Estimated by a model fitted to DFT

| compound | functional | remark | result |
|---|---|---|---|
| Pd3Sn(100) (Pm-3m)/Sr3SnO(110) (Pm-3m) | estimated r2SCAN+rVV10 | - | work per unit area to separate the interface into two free surfaces 1.9 J/m^2 |
| TaSb2(10-1) (C2/m)/Ti5Al2C3(0001) (R-3m) | estimated r2SCAN+rVV10 | - | work per unit area to separate the interface into two free surfaces 2.8 J/m^2 |
| I4/mcm BaTe2(112) on I4/mmm Ca4Sb2O(001) | estimated r2SCAN+rVV10 | - | work per unit area to separate the interface into two free surfaces 0.5 J/m^2 |
| C2/m Nb6C5(11-1) on P3121 BeF2(10-10) | estimated r2SCAN+rVV10 | this method failed a lab check: work of separation | work per unit area to separate the interface into two free surfaces 1.4 J/m^2 |
| YB2(10-11) (P6/mmm)/Ti3B4(001) (Immm) | estimated r2SCAN+rVV10 | - | work per unit area to separate the interface into two free surfaces 3.1 J/m^2 |
| VNi3(112) (I4/mmm)/ZrSi(111) (Cmcm) | estimated r2SCAN+rVV10 | - | work per unit area to separate the interface into two free surfaces 3.8 J/m^2 |
| ZrPtGe(100) (Pnma)/Sr4P2O(001) (I4/mmm) | estimated r2SCAN+rVV10 | this method failed a lab check: work of separation | work per unit area to separate the interface into two free surfaces 1.8 J/m^2 |
| F-43m CdS(100) on P4/nmm AgLaOS(102) | estimated r2SCAN+rVV10 | - | work per unit area to separate the interface into two free surfaces 0.9 J/m^2 |
| Sb(01-15) (R-3m)/GaSe(0001) (P-6m2) | estimated r2SCAN+rVV10 | this method failed a lab check: work of separation | work per unit area to separate the interface into two free surfaces 0.2 J/m^2 |
| R-3m CuGaO2(01-12) on Pm-3m KMnF3(100) | estimated r2SCAN+rVV10 | - | work per unit area to separate the interface into two free surfaces 1.2 J/m^2 |
| I4/mmm HfH2(101) on I-42d CuGaS2(110) | estimated r2SCAN+rVV10 | this method failed a lab check: work of separation | work per unit area to separate the interface into two free surfaces 1.5 J/m^2 |
| MoSi2(110) (I4/mmm)/NbP(001) (I41md) | estimated r2SCAN+rVV10 | - | work per unit area to separate the interface into two free surfaces 4.6 J/m^2 |
| LiTl(110) (Pm-3m)/Mo2C(010) (Pbcn) | estimated r2SCAN+rVV10 | - | work per unit area to separate the interface into two free surfaces 2.4 J/m^2 |
| I4/mcm Ir3Si(110) on P63/mmc Zn(10-10) | estimated r2SCAN+rVV10 | - | work per unit area to separate the interface into two free surfaces 4.1 J/m^2 |
| Rh(111) on Mo2C(110) (ζ-Fe2N type) | estimated r2SCAN+rVV10 | this method has passed no lab check, and failed one on pairs that react | reversible work per unit area to separate the interface into two free surfaces 4.7 J/m^2 |
| TiAl(101) (P4/mmm)/AlF3(0001) (R-3c) | estimated r2SCAN+rVV10 | this method failed a lab check: work of separation | work per unit area to separate the interface into two free surfaces 1.3 J/m^2 |
| Ru(10-10) (P63/mmc)/ThN(100) (Fm-3m) | estimated r2SCAN+rVV10 | - | work per unit area to separate the interface into two free surfaces 3.3 J/m^2 |
| Im-3m Fe(110) on P3121 GeO2(01-11) | estimated r2SCAN+rVV10 | this method failed a lab check: work of separation | work per unit area to separate the interface into two free surfaces 2.3 J/m^2 |
| Ir2P(110) (Fm-3m)/ZnAl2O4(110) (Fd-3m) | estimated r2SCAN+rVV10 | this method failed a lab check: work of separation | work per unit area to separate the interface into two free surfaces 1.4 J/m^2 |
| Zn(10-10) (P63/mmc)/Ta5B6(010) (Cmmm) | estimated r2SCAN+rVV10 | - | work per unit area to separate the interface into two free surfaces 3.2 J/m^2 |
| P-6m2 WC(10-11) on Pm-3m RbAu(110) | estimated r2SCAN+rVV10 | this method failed a lab check: work of separation | work per unit area to separate the interface into two free surfaces 1.4 J/m^2 |
| Im-3m Nb(110) on Pnma Fe3C(110) | estimated r2SCAN+rVV10 | - | work per unit area to separate the interface into two free surfaces 4.4 J/m^2 |
| Ag3PS4(010) (Pmn21)/RbNdSe2(0001) (R-3m) | estimated r2SCAN+rVV10 | - | work per unit area to separate the interface into two free surfaces 0.4 J/m^2 |
| Ti(10-10) (P63/mmc)/TaAs(103) (I41md) | estimated r2SCAN+rVV10 | - | work per unit area to separate the interface into two free surfaces 3.7 J/m^2 |